# Predictions of a model fitted to DFT for possibly hypothetical materials (not calculations)

We ran ML-r2SCAN on LaTh3Ru4 intermetallic in P21/m and found that its predicted bandgap energy is 0.00 eV. When RaSiSe3 in Pnma is calculated with ML-r²SCAN+rVV10, the predicted bandgap energy is 2.15 eV. We ran ML-r2SCAN on a neutral In vacancy defect in indium arsenate in Cmcm (In-rich) and found that its energy of formation is 10.27 eV. We ran ML-r²SCAN+rVV10 with HSE06 band edges on the Ru(0001)–monolayer SnSe2 interface (remark: this method failed a lab check) and found that its Schottky barrier to the conduction band is 0.31 eV.